# Properties predicted by machine learning for possibly hypothetical materials (not simulated directly)

Task: estimate the ML-DFT-r2SCAN result for 61.3La2O3-38.7SiO2 glass (mol%) (remark: a learned potential made the glass).
Answer: static relative permittivity 21

Q: What does ML-DD-RSH-CAM give for the point defect Mg_In in In2TiO5 (indium titanate) (Pnma) (remark: further charges may be stable)?
A: The (-1/0) charge transition level above the VBM is 1.8 eV.

Task: estimate the ML model of the study of a defect (r2SCAN+rVV10, against HSE06's band edges) result for the point defect C_S in WS2 (tungsten disulfide) (P6_3/mmc) (remark: further charges may be stable).
Answer: defect formation energy E_f (EF at midgap, most favorable chemical potentials) 2.5 eV

Q: What does ML-HSE06 + spin-orbit coupling give for the interface of GaPSb (68.75% Sb) with In0.6875Al0.125Ga0.1875P grown on GaAs(110) (remark: this method failed a lab check)?
A: The band offset VBM(GaP0.3125Sb0.6875) − VBM(In0.6875Al0.125Ga0.1875P) is 1.2 eV.

Q: What does ML-r2SCAN+rVV10 with HSE06 band edges give for Fm-3m CaF2(111) on P63/mmc Zr2N2S(0001)?
A: The band offset VBM(CaF2) − VBM(Zr2N2S) is -4.8 eV.

Task: estimate the ML-r2SCAN+rVV10 with HSE06 band edges result for Ba3P2O8(0001) [R-3m] on a C(111) [Fd-3m] substrate.
Answer: band offset VBM(Ba3P2O8) − VBM(C) 1.2 eV

Q: What does ML-r2SCAN+rVV10 give for Si54B46 glass (2.671 g/cc) (remark: a learned potential made the glass)?
A: The energy of formation ΔEf is 0.3 eV atom⁻¹.

Task: estimate the ML model of a dielectric-dependent hybrid + spin-orbit coupling result for the interface of AgNbO3 with SrZr0.5Sn0.5O3 grown on KTaO3(001) (remark: this method failed a lab check).
Answer: band offset CBM(SrZr0.5Sn0.5O3) − CBM(AgNbO3) 3.2 eV

Task: estimate the ML-DFT-HSE06 result for BaDyCo2O5 (Pmma).
Answer: high-frequency dielectric constant 4.8

Q: What does ML-r2SCAN+rVV10 give for amorphous Si63Li37 oxide (remark: a learned potential made the glass)?
A: The volumetric mass density is 2.3 g/cm³.

Task: estimate the ML-r2SCAN with HSE06 band edges result for the point defect Mg_Ga in Ba2InGaO5 (Imma) (Δμ at the growth limit of lowest defect ΔHf) (remark: further charges may be stable).
Answer: formation energy for EF in the middle of the band gap -0.1 eV

Task: estimate the ML-r2SCAN with HSE06 band edges result for MgLa on diamond(001) (remark: this method failed a lab check).
Answer: Schottky barrier height for electrons 4.4 eV

Task: estimate the ML-r2SCAN with HSE06 band edges result for I on K's site in KAs4O6I (C2/m) (in the growth that favours it most) (remark: further charges may be stable).
Answer: formation energy for EF in the middle of the band gap 1.9 eV

Q: What does ML-DFT-r2SCAN give for Co73Y19P8 glass (remark: a learned potential made the glass)?
A: The energy of formation ΔEf is -0.1 eV atom⁻¹.

Task: estimate the ML-r2SCAN+rVV10 with HSE06 band edges result for a film of NiSi(111) [Pnma] on CoSb3(110) [Im-3] (remark: this method failed a lab check).
Answer: Schottky barrier height for electrons 0.6 eV

Task: estimate the ML-DFT-r2SCAN result for AuGe2 (Fm-3m).
Answer: resistivity ρ at 300 K 21 μΩ·cm